Surrogate-model predictions

* Ir(100) (Fm-3m)/K$_3$Bi(10-10) (P6$_3$/mmc): estimated r2SCAN+rVV10 (remark: this method failed a lab check: work of separation) work of separation 1.73 J/m²
* P42/mnm MgSb2O6(001) on P-3m1 BaMg2Sb2(10-11): estimated r2SCAN+rVV10 work of separation 1.92 J/m²
* TiAlN$_2$(001) (P4/mmm) [rock salt (100)]/TeO$_2$(101) (P4$_1$2$_1$2): estimated r2SCAN+rVV10 (remark: this method failed a lab check: work of separation) work of separation 2.03 J/m²
* Fd-3m SrPd2(100) on P21/c Ca3WO6(010): estimated r2SCAN+rVV10 (remark: this method failed a lab check: work of separation) work of separation 1.33 J/m²